Estimated by a model fitted to DFT

- YB12(110)/NbRh3(110) interface: ML-estimated r2SCAN+rVV10 work of separation per unit area 4.89 J/m²